Surrogate-model predictions

When the TaB(111)/YGe(010) interface is calculated with surrogate r2SCAN+rVV10, the work of separation is 2.98 J/m².

We ran surrogate r2SCAN+rVV10 on the ZrH2(101)/VB2(10-11) interface and found that its work of separation is 3.01 J/m².